These calculated values have been blurred a little, so none is exact

approximate HSE06 gives the Ca_Hf-Ti_Hf complex in monoclinic HfO2 (space group P21/c) (remark: the host may rearrange around Ca_Hf–Ti_Hf(+1); the host may rearrange around Ca_Hf–Ti_Hf(0)) a CBM-referenced depth of ε(+1/0) of 4.96 eV.
approximate HSE06 gives F occupying one O site in the first coordination shell of a vacancy on the O sublattice in rutile GeO2 (space group P42/mnm) (remark: at or just beyond a band edge in HSE06) a 0/-1 level relative to the VBM of 4.42 eV.
approximate HSE06 gives the Zr_Al substitutional defect with Zn on the Al sublattice as its nearest neighbour in α-Al2O3 (space group R-3c) a reaction energy gain for Zn_Al(+1) + Zr_Al(+1) → Zn_Al–Zr_Al(+2) of -0.39 eV.
approximate HSE06 gives P on N's site next to interstitial Ga in α-GaN a binding energy of the +3 complex of 0.33 eV.
approximate HSE06 gives a Bi atom occupying a Si site paired with Pt in place of one Si atom in diamond cubic Si (space group Fd-3m) a charge-conserving binding energy for Bi_Si(+1) + Pt_Si(0) → Bi_Si–Pt_Si(+1) of 0.74 eV.
approximate HSE06 gives the Ca_Zr-La_Zr pair in monoclinic ZrO2 (remark: the host may rearrange around Ca_Zr–La_Zr(+2); the host may rearrange around Ca_Zr–La_Zr(0)) a E(+2/0) − E_VBM of 0.01 eV.
approximate HSE06 predicts that the B_C-B_C pair in 3C-SiC (space group F-43m) has a Fermi-level-dependent binding energy at the conduction band's bottom of -0.46 eV.
approximate HSE06 predicts that a vacancy of Zr next to interstitial H in HfZrO4 (space group Pc) (an ordered alloy) (remark: the host may rearrange around v_Zr–H_i(+2); a lower state of v_Zr–H_i(+2) may be missing; v_Zr(0) can rearrange into a lower defect; the host may rearrange around v_Zr(0); v_Zr can rearrange into a lower defect) has a reaction energy gain for v_Zr(0) + H_i(+1) + h⁺ → v_Zr–H_i(+2) of 1.63 eV.